Estimated by a model fitted to DFT

Task: estimate the ML-predicted r²SCAN+rVV10 result for cubic CdS (110) grown on TlInSe$_2$ (211).
Answer: work of separation W$_{sep}$ 0.46 J/m2

Task: estimate the ML-predicted r²SCAN+rVV10 result for NbTe$_4$ (111) grown on BeO$_2$H$_2$ (011) (remark: this method failed a lab check: work of separation).
Answer: work of separation W$_{sep}$ 0.44 J/m2

Q: What does ML-predicted r²SCAN+rVV10 give for Pbam Y4C5(010) on I4/mcm Fe2B(101)?
A: The work of separation W$_{sep}$ is 3.3 J/m2.

Task: estimate the ML-predicted r²SCAN+rVV10 result for a Rh (111)/In$_2$O$_3$ (01−12) (corundum structure) stack (remark: this method failed a lab check: a work of adhesion's change between two substrates).
Answer: work of separation W$_{sep}$ 2.04 J/m2

Task: estimate the ML-predicted r²SCAN+rVV10 result for P-6m2 WC(10-10) on I41/amd NbBO4(110) (remark: this method failed a lab check: work of separation).
Answer: work of separation W$_{sep}$ 1.31 J/m2

Task: estimate the ML-predicted r²SCAN+rVV10 result for MgTi$_2$O$_5$ (110) grown on MgPdF$_6$ (01-12).
Answer: work of separation W$_{sep}$ 0.83 J/m2

Q: What does ML-predicted r²SCAN+rVV10 give for NbAs (101) grown on PtAs$_2$ (110) (remark: this method failed a lab check: work of separation)?
A: The work of separation W$_{sep}$ is 2.49 J/m2.

Q: What does ML-predicted r²SCAN+rVV10 give for Pbcn Mo2C(010) on P6/mmm ZrB2(10-11)?
A: The work of separation W$_{sep}$ is 4.4 J/m2.

Q: What does ML-predicted r²SCAN+rVV10 give for an Y (0001)/HfGeO$_4$ (001) (scheelite type) stack (remark: this method failed a lab check: a work of adhesion's change between two substrates)?
A: The work of separation W$_{sep}$ is 3.65 J/m2.

Task: estimate the ML-predicted r²SCAN+rVV10 result for ZrH$_2$ (101) grown on BeO (10-10) (remark: this method failed a lab check: work of separation).
Answer: work of separation W$_{sep}$ 0.89 J/m2

Task: estimate the ML-predicted r²SCAN+rVV10 result for Cmcm ZrSi2(001) on Pm-3m TiRe(111).
Answer: work of separation W$_{sep}$ 4.3 J/m2

Q: What does ML-predicted r²SCAN+rVV10 give for TaMoN (001) grown on NaCl (100) (remark: this method failed a lab check: work of separation)?
A: The work of separation W$_{sep}$ is 0.46 J/m2.

Q: What does ML-predicted r²SCAN+rVV10 give for NdB$_3$O$_6$ (10-1) grown on BaWO$_4$ (001)?
A: The work of separation W$_{sep}$ is 0.83 J/m2.

Task: estimate the ML-predicted r²SCAN+rVV10 result for P-3m1 Co2AlSi2(11-20) on Pnnm PtGe2(101).
Answer: work of separation W$_{sep}$ 2.42 J/m2

Q: What does ML-predicted r²SCAN+rVV10 give for TiSi (210) grown on CuBSe$_2$ (110) (remark: this method failed a lab check: work of separation)?
A: The work of separation W$_{sep}$ is 1.08 J/m2.

Task: estimate the ML-predicted r²SCAN+rVV10 result for Hf (10-10) grown on ScPdSb (110) (remark: this method failed a lab check: work of separation).
Answer: work of separation W$_{sep}$ 2.65 J/m2

Task: estimate the ML-predicted r²SCAN+rVV10 result for Pt$_2$Si (112) grown on Pt$_3$Si (10-1).
Answer: work of separation W$_{sep}$ 3.02 J/m2

Q: What does ML-predicted r²SCAN+rVV10 give for P63/mmc Tl(10-10) on Pnma MoO3(100) (remark: this method failed a lab check: work of separation)?
A: The work of separation W$_{sep}$ is 0.73 J/m2.

Task: estimate the ML-predicted r²SCAN+rVV10 result for Ag (110) grown on GdVO$_4$ (110) (remark: this method failed a lab check: work of separation).
Answer: work of separation W$_{sep}$ 0.7 J/m2

Task: estimate the ML-predicted r²SCAN+rVV10 result for P-3m1 Mg3Sb2(0001) on P63mc BeO(10-10).
Answer: work of separation W$_{sep}$ 1.01 J/m2

Task: estimate the ML-predicted r²SCAN+rVV10 result for a Ga (010)/B-ended MgB$_2$ (0001) (aluminium diboride type) stack (remark: this method has passed no lab check, and failed one on pairs that react).
Answer: work of separation W$_{sep}$ 3.16 J/m2

Q: What does ML-predicted r²SCAN+rVV10 give for a Na (110)/MgF$_2$ (101) (rutile type) stack (remark: this method failed a lab check: a work of adhesion's change between two substrates)?
A: The work of separation W$_{sep}$ is 0.41 J/m2.

Q: What does ML-predicted r²SCAN+rVV10 give for BaSiO$_3$ (001) grown on Ca$_4$Bi$_2$O (001)?
A: The work of separation W$_{sep}$ is 0.56 J/m2.

Q: What does ML-predicted r²SCAN+rVV10 give for MoC (10-10) grown on Bi$_2$Te$_2$Se (0001) (remark: this method failed a lab check: work of separation)?
A: The work of separation W$_{sep}$ is 0.49 J/m2.